ML estimates.

ML-DFT (r2SCAN) run on Ba₂O(O₂) (space group No. 141) finished: electron effective mass = 0.71 mₑ